Estimates from a network trained on simulations for possibly hypothetical materials.

When intermetallic Hg5NiAl2 in I4/mmm is calculated with ML-r2SCAN meta-GGA, the figure of merit ρλ along the optimal transport axis is 11 ×10⁻¹⁶ Ω m².
When Ir5 Pd3 Ru18 Si10 in P3m1 is calculated with ML-r2SCAN meta-GGA, the spectral reflectance R(λ) at 450 nm is 57 %.
We ran ML-r2SCAN meta-GGA on intermetallic V2Nb3Cr3 in R3m and found that its rms electron group velocity at E_F is 4.0 ×10⁵ m/s.
When YBiS3 in R3m is calculated with ML-r²SCAN+rVV10 shifted to the HSE06 gap, the estimated absorption onset energy minus bandgap is 0.16 eV.